Compound	Space group	Case	Theory	Remark	Result
W2BiSe3SBr2Cl	C2	As dopant on a Se site (As_Se)	an ML model of the study of a defect (r2SCAN+rVV10, against HSE06's band edges)	further charges may be stable	defect formation enthalpy at mid-gap EF under the growth conditions most favourable to the defect 0.45 eV
BiTlS3	Pnma	Bi vacancy, in the growth that favours it most	ML-r2SCAN+rVV10 with HSE06 band edges	further charges may be stable	E_form (EF at midgap) 1.14 eV
MgSrAsF	P4/nmm	F vacancy (V_F), under the most favorable growth conditions for the defect	ML-r2SCAN with HSE06 band edges	further charges may be stable	E_form (EF at midgap) 0.23 eV
PbNaKF6	P-31c	antisite F on the K sublattice (F_K), under the most favorable growth conditions for the defect	ML-r2SCAN with HSE06 band edges	further charges may be stable	E_form (EF at midgap) 1.85 eV
PtS	P42/mmc	H interstitial (H_i), under the most favorable growth conditions for the defect	ML-r2SCAN with HSE06 band edges	further charges may be stable	E_form (EF at midgap) 0.93 eV
NbLaCa2O6	Pc	F dopant on an O site (F_O), under the most favorable growth conditions for the defect	ML-r2SCAN with HSE06 band edges	further charges may be stable	E_form (EF at midgap) -0.66 eV
Li3PO4	Pmn21	Zn dopant on a Li site (Zn_Li), under the most favorable growth conditions for the defect	ML-r2SCAN with HSE06 band edges	further charges may be stable	E_form (EF at midgap) 0.74 eV
AlBe3Hg3CuTe8	P-4	Fe interstitial (Fe_i)	an ML model of the study of a defect (r2SCAN+rVV10, against HSE06's band edges)	further charges may be stable	defect formation enthalpy at mid-gap EF under the growth conditions most favourable to the defect 2.25 eV
Zn4MgO5	I-4m2	Mg vacancy (V_Mg), under the most favorable growth conditions for the defect	ML-r2SCAN with HSE06 band edges	further charges may be stable	E_form (EF at midgap) 3.90 eV
V2Mg3O8	R-3m	Li dopant on a Mg site (Li_Mg), under the most favorable growth conditions for the defect	ML-r2SCAN with HSE06 band edges	further charges may be stable	E_form (EF at midgap) 0.79 eV
ZnMgSe2	Pna21	antisite Zn on the Se sublattice (Zn_Se), under the most favorable growth conditions for the defect	ML-r2SCAN+rVV10 with HSE06 band edges	further charges may be stable	E_form (EF at midgap) 2.95 eV
MgZn2Se3	Imm2	Se vacancy, in the growth that favours it most	ML-r2SCAN with HSE06 band edges	further charges may be stable	E_form (EF at midgap) 2.17 eV
Zn12RbKGeSe4S11	P1	P dopant on a S site (P_S), under the most favorable growth conditions for the defect	ML-r2SCAN with HSE06 band edges	further charges may be stable	E_form (EF at midgap) 0.91 eV
BiMgO3	R-3	N on O's site, in the growth that favours it most	ML-r2SCAN with HSE06 band edges	further charges may be stable	E_form (EF at midgap) 4.72 eV
Pr5Si2O17Se3F	P-1	Mg dopant on a Pr site (Mg_Pr), under the most favorable growth conditions for the defect	ML-r2SCAN with HSE06 band edges	further charges may be stable	E_form (EF at midgap) 0.85 eV
Cd2MgTe3	Cc	F dopant on a Te site (F_Te), under the most favorable growth conditions for the defect	ML-r2SCAN+rVV10 with HSE06 band edges	further charges may be stable	E_form (EF at midgap) 1.78 eV
Cd3Te2Se	Cc	interstitial Au, in the growth that favours it most	ML-r2SCAN+rVV10 with HSE06 band edges	further charges may be stable	E_form (EF at midgap) 1.14 eV
ZrO2	P-3m1	Al dopant on a Zr site (Al_Zr), under the most favorable growth conditions for the defect	ML-r2SCAN+rVV10 with HSE06 band edges	further charges may be stable	E_form (EF at midgap) 1.02 eV
ZrBaO3	R-3c	K dopant on a Ba site (K_Ba), under the most favorable growth conditions for the defect	ML-r2SCAN with HSE06 band edges	further charges may be stable	E_form (EF at midgap) -0.63 eV
Bi2O5Se	Aem2	H interstitial (H_i), under the most favorable growth conditions for the defect	ML-r2SCAN+rVV10 with HSE06 band edges	further charges may be stable	E_form (EF at midgap) 0.52 eV
FeAs2	Pnnm	S dopant on an As site (S_As), under the most favorable growth conditions for the defect	ML-r2SCAN with HSE06 band edges	further charges may be stable	E_form (EF at midgap) 0.27 eV
Sr3P2O8	R-3m	Ba dopant on a Sr site (Ba_Sr), under the most favorable growth conditions for the defect	ML-r2SCAN with HSE06 band edges	further charges may be stable	E_form (EF at midgap) 0.37 eV
Bi2ErO4Cl	P4/mmm	Ni dopant on a Bi site (Ni_Bi), under the most favorable growth conditions for the defect	ML-r2SCAN with HSE06 band edges	further charges may be stable	E_form (EF at midgap) 1.59 eV
NaHg2AlTe4	I-42m	Mg on Al's site, in the growth that favours it most	ML-r2SCAN+rVV10 with HSE06 band edges	further charges may be stable	E_form (EF at midgap) 0.50 eV